## Nb3GaN (space group Cmcm)
ML-DFT-r2SCAN results
predicted band gap: 0.0 eV

## Lu3NTe3 (space group P21/c, no. 14)
ML-r2SCANh results
predicted band gap: 2.0 eV

## CuCaTe2 (space group Fmm2, no. 42)
ML-DFT-r2SCAN results
predicted band gap: 0.0 eV

## AlZnLiAs2 (space group P-31m, no. 162)
ML-r2SCAN+rVV10 results
predicted band gap: 0.8 eV

## Au7Fe5 (space group P4/mmm, no. 123)
ML-DFT-r2SCAN results
predicted band gap: 0.0 eV

## VSn2O6 (space group C2, no. 5)
ML-r2SCAN+rVV10 results
predicted band gap: 0.5 eV

## Ga15Sc3Zr3La2 (space group P63/mmc, no. 194)
ML-DFT-PBEsol results
predicted band gap: 0.0 eV

## Ca3Sc (space group C2/c)
ML-DFT-r2SCAN results
predicted band gap: 0.0 eV

## InAlLa2Se3O3 (space group P-3c1, no. 165)
ML-r2SCAN+rVV10 results
predicted band gap: 1.8 eV

## Fe13O20 (space group I41/a, no. 88)
ML-r2SCAN+U results
predicted band gap: 0.2 eV

## MgZn3C4O12 (space group R32, no. 155)
ML-DFT-r2SCAN results
predicted band gap: 4.7 eV

## La3Zn4Si4 (space group Immm)
ML-DFT-r2SCAN results
predicted band gap: 0.0 eV

## AuTmSe4 (space group C2/m, no. 12)
ML-r2SCAN+rVV10 results
remark: 4f levels left out
predicted band gap: 0.1 eV

## K3Cs3Sb2Se8 (space group P1, no. 1)
ML-DFT-PBEsol results
predicted band gap: 1.4 eV

## Sc6C3S2 (space group C2/m)
ML-DFT-r2SCAN results
predicted band gap: 0.0 eV

## Cr2CoCuO5 (space group P3m1, no. 156)
ML-r2SCAN+U results
predicted band gap: 1.2 eV

## CuLi (space group P-6m2, no. 187)
ML-DFT-r2SCAN results
predicted band gap: 0.0 eV

## Cu9Mg2Sr (space group P63/mmc, no. 194)
ML-DFT-r2SCAN results
predicted band gap: 0.0 eV

## MgAl6Ni4 (space group P-6m2)
ML-DFT-r2SCAN results
predicted band gap: 0.0 eV

## Sr3GeSe4 (space group Pmn21, no. 31)
ML-r2SCAN+rVV10 results
predicted band gap: 2.2 eV

## Sc2SeS2 (space group Pnma, no. 62)
ML-DFT-r2SCAN results
predicted band gap: 0.8 eV

## NiSn4Sb (space group C2/c)
ML-DFT-r2SCAN results
predicted band gap: 0.0 eV

## NiZr2MnO6 (space group C2/m)
ML-DFT-r2SCAN results
predicted band gap: 1.8 eV

## Ir3Au3Fe2 (space group Pm, no. 6)
ML-DFT-r2SCAN results
predicted band gap: 0.0 eV

## MnNi3Na4O8 (space group P-3, no. 147)
ML-r2SCAN+U results
predicted band gap: 0.7 eV

## MnCaSe2 (space group P-4m2, no. 115)
ML-r2SCAN+rVV10 results
predicted band gap: 2.6 eV

## Hf2CrN2 (space group I4/mmm, no. 139)
ML-DFT-r2SCAN results
predicted band gap: 0.0 eV

## ZnZrWO6 (space group P-31c)
ML-r2SCAN+U results
predicted band gap: 3.3 eV

## Ga10In3ZnAlTe14S2 (space group P3, no. 143)
ML-r2SCAN+rVV10 results
predicted band gap: 1.1 eV

## Mg3Ca3OP2 (space group P-62m, no. 189)
ML-DFT-r2SCAN results
predicted band gap: 0.0 eV

## PdSnF5 (space group Cm, no. 8)
ML-r2SCAN+rVV10 results
predicted band gap: 0.5 eV

## CeNiSe8 (space group P1)
ML-r2SCAN+rVV10 results
predicted band gap: 0.1 eV